A fitted model's guesses (not first-principles results)

formula & space group & system & method & remark & result \\
\hline
Pmc21 AlInN2(110) [wurtzite (10-10)] on Pna21 MgSiN2(010) & - & - & ML-r2SCAN+rVV10 with HSE06 band edges & - & VBM of AlInN$_{2}$ relative to MgSiN$_{2}$ 0.40 eV \\
a-Se$_{29}$Te$_{28}$Ge$_{20}$S$_{14}$As$_{9}$ & - & - & ML-r2SCAN+D3 & a learned potential made the glass & estimated electronic gap not counting tail states 1.39 eV \\
GeSe$_{2}$ (germanium(IV) selenide) & P$\bar{3}$m1 & (01$\bar{1}$1) slab & ML-RPBE & - & energy of hydrogen adsorption with the revised Perdew–Burke–Ernzerhof (RPBE) functional 0.06 eV \\
(Tc,Ti)O$_{x}$-inserted amorphous SiO$_{2}$/HfO$_{2}$ (inserted cations: 50% Tc, 50% Ti) & - & - & ML-r²SCAN & a learned potential made the glass; this method failed a lab check; the HfO2 is largely crystalline & shift in threshold voltage -0.215 V \\
Ce2 N6 Sc3 Zr1 & Pnma & - & ML-r²SCAN & - & shear modulus 124 GPa \\
Ba4MgZnW2O12 & P-1 & - & ML-r²SCAN & - & hole effective mass m$_{h}$* 2.71 m_0 \\
B6 Hf1 Ti2 & P6/mmm & - & ML-r²SCAN & - & intrinsic resistivity at 300 K 6.7 μΩ-cm \\
a-Hf$_{72}$H$_{28}$ (2.133 g/cc) & - & - & ML-r2SCAN+rVV10 & a learned potential made the glass & formation energy per atom -0.17 eV/atom \\
Al3 In1 P4 & P$\bar{4}$3m & In hopping between interstitial positions, ion charge: 3, path: the easiest & ML-r2SCAN on a learned potential's paths & - & diffusion barrier 1.09 eV \\
BaCdO2 & I-42d & neutral O vacancy, O-rich & ML-r²SCAN & - & formation energy E$_{f}$ 3.30 eV \\
Zr7TiNi7As8H & Pm & - & ML-r²SCAN & - & estimated energy band gap 0.00 eV \\
a-HfO$_{2}$-Y$_{2}$O$_{3}$ (molar ratio 85.1:14.9) & - & - & ML-r2SCAN+rVV10 & a learned potential made the glass & formation energy per atom -3.77 eV/atom \\
Cd(0001)/NaTaO$_{3}$(001) (orthorhombic perovskite structure) stack & - & - & ML-r2SCAN+rVV10 with HSE06 band edges & - & electron barrier height 0.11 eV \\
a-ZrO$_{2}$-La$_{2}$O$_{3}$-HfO$_{2}$ (molar ratio 62.7:18.3:18.9) & - & - & ML-r2SCAN with HSE06's shift & a learned potential made the glass; this method failed a lab check & estimated Tauc gap 5.22 eV \\
N1 Ni1 Ta1 & Pnma & (112) slab & ML-RPBE & - & energy of carbon adsorption with the revised Perdew–Burke–Ernzerhof (RPBE) functional 1.99 eV \\
Al1 As4 Li1 Si2 & Pmn2$_{1}$ & - & ML-r²SCAN & - & shear modulus 35.7 GPa \\
a-S$_{61}$Se$_{29}$Ge$_{10}$ & - & - & an ML model of a learned potential & - & density ρ 2.75 g cm⁻³ \\
single-layer SnS on a TiN(100) electrode & - & - & ML-r2SCAN+rVV10 & - & energy per unit area to separate the interface into unrelaxed slabs 0.74 J m⁻² \\
Sr4CuRu3O12 & I4/mmm & - & ML-r2SCAN+U & - & bulk modulus B 158 GPa \\
LiIn(TiN2)2 & Pbcn & (102) surface & an ML model of the study of adsorption in HSE06 (starting from r2SCAN's structures) & - & E$_{ads}$(H) from HSE06 -0.97 eV \\
AlGaAs (Al content 6.25%)/ZnMgSe (Zn content 56.25%) interface, strained to GaAs (001) & - & - & ML-HSE06 + spin-orbit coupling & this method failed a lab check & VBM of Al$_{0.0625}$Ga$_{0.9375}$As relative to Zn$_{0.5625}$Mg$_{0.4375}$Se 1.26 eV \\
Au4 C1 O4 & P4$_{2}$/n & at 300 K & ML-r²SCAN & - & lattice thermal conductivity κ$_{pure}$ of isotopically pure material 3.6 W m-1 K-1 \\
Al2 Cu3 Mo5 & P4/mmm & (105) slab & ML-r²SCAN & - & E$_{surf}$ 2.33 J m⁻² \\
Al7 Gd1 Nb8 O32 & Pm & - & ML-r²SCAN & - & hole effective mass m$_{h}$* 6.5 m_0 \\
ZnS (zinc monosulfide) & P$\bar{6}$m2 & substitutional Br on the S site ($\mathrm{Br_{S}}$) & ML-HSE & further charges may be stable & ε(+/0) − E$_{v}$ 3.29 eV \\
Ag2 Al2 S1 Se3 & C2 & substitutional Mg on the Al site ($\mathrm{Mg_{Al}}$), in the growth that favours it most & ML-r2SCAN with HSE06 band edges & further charges may be stable & defect formation energy at mid-gap 0.35 eV \\
N3 Na2 Re1 & Cmc2$_{1}$ & interstitial N ($\mathrm{N_{i}}$) & ML-HSE & further charges may be stable & ε(0/−) − E$_{v}$ 2.36 eV \\
Ba1 Nd2 O5 Pt1 & P4/mbm & (100) slab, from the bulk band edges & ML-r²SCAN & 4f levels left out & ionization potential (IP) 2.48 eV \\
Ca2 Co15 In2 & Ibam & - & ML-r²SCAN & - & estimated energy band gap 0.00 eV \\
ZnGa$_{2}$O$_{4}$(100) [Fd$\bar{3}$m] grown on GeO$_{2}$(100) [P4$_{2}$/mnm] & - & - & ML-r2SCAN+rVV10 & this method failed a lab check & separation work 1.72 J m⁻² \\
Au1 O2 Sr1 & C2/m & O vacancy ($\mathrm{V_{O}}$) & an ML model of the study of a defect (r2SCAN, against HSE06's band edges) & further charges may be stable & mid-gap defect formation energy in the most favourable chemical-potential limit 1.52 eV \\
As2 Cs3 K1 O5 & Cm & (11$\bar{2}$) slab & ML-r²SCAN & - & E$_{surf}$ 0.21 J m⁻² \\